# Properties predicted by machine learning for possibly hypothetical materials

With ML-r2SCAN with HSE06 band edges, we obtain for CuAl2 on GaAs(110) (remark: this method failed a lab check) an n-type Schottky barrier of 0.6 eV.
With ML-r2SCAN with HSE06 band edges, we obtain for Sc3FeC4 on Si(110) (remark: this method failed a lab check) an n-type Schottky barrier of 0.4 eV.
With ML-r2SCAN with HSE06 band edges, we obtain for YPt3 deposited on gallium phosphide (100) (remark: this method failed a lab check) an n-type Schottky barrier of 1.1 eV.
Calculations on Ca3Au on Si(110), with segregated P with ML-r2SCAN with HSE06 band edges (remark: this method failed a lab check) yield an n-type Schottky barrier of 0.5 eV.
With ML-r2SCAN with HSE06 band edges, we obtain for indium bismuthide deposited on InGaP2(001) (remark: this method failed a lab check) an n-type Schottky barrier of 1.1 eV.
Calculations on V3Ir on GaAs(001) with ML-r2SCAN with HSE06 band edges (remark: this method failed a lab check) yield an n-type Schottky barrier of 0.7 eV.
Calculations on Mo5Si3 on AlN(000-1) with ML-r2SCAN with HSE06 band edges (remark: this method failed a lab check) yield an n-type Schottky barrier of 2.4 eV.
Calculations on Pd3Sn deposited on α-Ga2O3(0001) with ML-r2SCAN with HSE06 band edges (remark: this method failed a lab check) yield an n-type Schottky barrier of 1.7 eV.